Formula; Symmetry; Method; Result
K2ZnO(O2); Cmc21; ML-r²SCAN; electronic permittivity by r2SCAN 2.88
CsPbVO4; Pnma; ML-HSE06; electronic permittivity 3.57